BaThF6 [P21/c], at 300 K / ML-r²SCAN / 100 × τ_4ph⁻¹/τ_total⁻¹ for heat-carrying modes 13.4
LaGa2O4 [P4/nnc], at 300 K / ML-r²SCAN+rVV10 / 100 × τ_4ph⁻¹/τ_total⁻¹ for heat-carrying modes 6.3
tetragonal AgNi2VO4 [I4/m], absolute temperature 300 K / ML-r²SCAN / 100 × τ_4ph⁻¹/τ_total⁻¹ for heat-carrying modes 13.7
monoclinic Cs4NiAgAs2 [C2/m], absolute temperature 300 K / ML-r²SCAN+rVV10 / 100 × τ_4ph⁻¹/τ_total⁻¹ for heat-carrying modes 14.8
MoSeO [P63mc], at 300 K / ML-r²SCAN+rVV10 / 100 × τ_4ph⁻¹/τ_total⁻¹ for heat-carrying modes 2.13
CaCu3Ga2Sb2O12 [Pn-3], at 300 K / ML-r²SCAN+U / 100 × τ_4ph⁻¹/τ_total⁻¹ for heat-carrying modes 4.94
trigonal AgZnGaF6 [P-31c], absolute temperature 300 K / ML-r²SCAN / 100 × τ_4ph⁻¹/τ_total⁻¹ for heat-carrying modes 16.4
tetragonal Ag3AlP2 [I-42d], absolute temperature 300 K / ML-r²SCAN / 100 × τ_4ph⁻¹/τ_total⁻¹ for heat-carrying modes 25.6